Estimated by a model fitted to DFT

With estimated r2SCAN+rVV10, we obtain for BaTe(100) with a TaSi2(10-10) overlayer (remark: this method failed a lab check: work of separation) a work of separation of 1.23 J m⁻².

Calculations on Hf3Ge(100) with a Ru(10-10) overlayer with estimated r2SCAN+rVV10 yield a work of separation of 5.03 J m⁻².

Calculations on SnTe(100) with a HfPdSn(100) overlayer with estimated r2SCAN+rVV10 yield a work of separation of 1.85 J m⁻².

Calculations on SrO(100) with a TbAs(100) overlayer with estimated r2SCAN+rVV10 (remark: this method failed a lab check: work of separation) yield a work of separation of 0.63 J m⁻².

Calculations on SrMg2Bi2(0001) with a Pt3Ge(211) overlayer with estimated r2SCAN+rVV10 (remark: this method failed a lab check: work of separation) yield a work of separation of 1.95 J m⁻².

Calculations on Ca2PI(10-14) with a LaNi2(110) overlayer with estimated r2SCAN+rVV10 (remark: this method failed a lab check: work of separation) yield a work of separation of 1 J m⁻².

Calculations on Ca4P2O(101) with a MoSi2(110) overlayer with estimated r2SCAN+rVV10 (remark: this method failed a lab check: work of separation) yield a work of separation of 1.47 J m⁻².

With estimated r2SCAN+rVV10, we obtain for I41/amd Sn(110) on I41md TaP(001) a work of separation of 3.22 J m⁻².

Calculations on Pm-3m PdCu3(100) on Fm-3m DyH2(111) with estimated r2SCAN+rVV10 yield a work of separation of 2.47 J m⁻².

With estimated r2SCAN+rVV10, we obtain for Nb21S8(100) with a Ta(100) overlayer a work of separation of 4.38 J m⁻².

Calculations on CaGa2As2(10-14) with an AgScSe2(10-12) overlayer with estimated r2SCAN+rVV10 yield a work of separation of 1.11 J m⁻².

Calculations on BaMg2P2(0001) with a WSe2(0001) overlayer with estimated r2SCAN+rVV10 yield a work of separation of 0.44 J m⁻².

With estimated r2SCAN+rVV10, we obtain for SrH2(100) with a CuCl(100) overlayer a work of separation of 1.09 J m⁻².

With estimated r2SCAN+rVV10, we obtain for Na3Sb(0001) with a TbHg(110) overlayer (remark: this method failed a lab check: work of separation) a work of separation of 0.87 J m⁻².

With estimated r2SCAN+rVV10, we obtain for AgCoO2(0001) with a Zr3Al3C5(0001) overlayer (remark: this method failed a lab check: work of separation) a work of separation of 2.41 J m⁻².

With estimated r2SCAN+rVV10, we obtain for Fm-3m LaH2(111) on Pnma ZrPtGe(101) a work of separation of 2.16 J m⁻².

Calculations on KH(100) with a SrNb4O6(001) overlayer with estimated r2SCAN+rVV10 (remark: this method failed a lab check: work of separation) yield a work of separation of 1.65 J m⁻².

Calculations on R-3m Sb(0001) on P-3m1 AgScSe2(10-10) with estimated r2SCAN+rVV10 (remark: this method failed a lab check: work of separation) yield a work of separation of 0.42 J m⁻².

Calculations on Si3Ge(110) [diamond structure (100)] with a VRh3(100) overlayer with estimated r2SCAN+rVV10 (remark: this method failed a lab check: work of separation) yield a work of separation of 4.6 J m⁻².

Calculations on Na2S(110) with a V(110) overlayer with estimated r2SCAN+rVV10 (remark: this method failed a lab check: work of separation) yield a work of separation of 1.32 J m⁻².

Calculations on PtTe(0001) with a Ti6O(10-10) overlayer with estimated r2SCAN+rVV10 yield a work of separation of 2.64 J m⁻².

With estimated r2SCAN+rVV10, we obtain for YPtSb(110) with an Ir2Si(010) overlayer (remark: this method failed a lab check: work of separation) a work of separation of 2.9 J m⁻².

With estimated r2SCAN+rVV10, we obtain for Ge(110) with a CuAlS2(101) overlayer a work of separation of 0.96 J m⁻².

Calculations on La(001) in contact with Mo-terminated SrMoO3(001) with estimated r2SCAN+rVV10 (remark: this method has passed no lab check, and failed one on pairs that react) yield a work of separation of 2.27 J m⁻².

Calculations on Pm-3m CsBr(110) on Fm-3m SrTe(100) with estimated r2SCAN+rVV10 yield a work of separation of 0.27 J m⁻².

Calculations on LaNbO4(110) with a Sr2Sn(101) overlayer with estimated r2SCAN+rVV10 yield a work of separation of 1.54 J m⁻².

With estimated r2SCAN+rVV10, we obtain for RbF(100) with a CsH(100) overlayer a work of separation of 0.16 J m⁻².

With estimated r2SCAN+rVV10, we obtain for Fm-3m Al(111) on R-3c GaF3(0001) (remark: this method failed a lab check: work of separation) a work of separation of 1.96 J m⁻².

With estimated r2SCAN+rVV10, we obtain for Sr2ZnN2(001) with a Fe3Si(100) overlayer (remark: this method failed a lab check: work of separation) a work of separation of 2.15 J m⁻².

With estimated r2SCAN+rVV10, we obtain for Pna21 BeSiN2(100) on P21/c ZrO2(110) a work of separation of 2.13 J m⁻².

With estimated r2SCAN+rVV10, we obtain for Pnma Ru4Si3(001) on I41/a CaZnF4(101) (remark: this method failed a lab check: work of separation) a work of separation of 1.3 J m⁻².

With estimated r2SCAN+rVV10, we obtain for TiAl(101) in contact with Mo-terminated SrMoO3(001) (remark: this method has passed no lab check, and failed one on pairs that react) a work of separation of 3.07 J m⁻².